Learned estimates of DFT results for materials that may not exist

Calculations on Cu2Al2Te3S [C2] with ML-r2SCAN+rVV10 and r2SCAN yield a largest clamped film e31f of 0.064 C/m².
Calculations on Ca2Si5N8 [P-62m] with ML-r2SCAN yield a largest clamped film e31f of 0.188 C/m².
Calculations on AgMg2LaSe4 [I-42m] with ML-r2SCAN+rVV10 and r2SCAN yield a largest clamped film e31f of 0.40 C/m².
With ML-r2SCAN+rVV10 and r2SCAN, we obtain for Cd3Sc2Se6 [R3] a largest clamped film e31f of 0.255 C/m².
With ML-r2SCAN+rVV10 and r2SCAN, we obtain for Ca4OCl6 [P6_3mc] a largest clamped film e31f of 0.113 C/m².
Calculations on LaYZn2As2O2 [P4mm] with ML-r2SCAN yield a largest clamped film e31f of 1.29 C/m².
Calculations on AgAlP2S6 [Fdd2] with ML-r2SCAN yield a largest clamped film e31f of 0.138 C/m².
Calculations on PbY5O7F3 [Cmc2_1] with ML-r2SCAN yield a largest clamped film e31f of 1.26 C/m².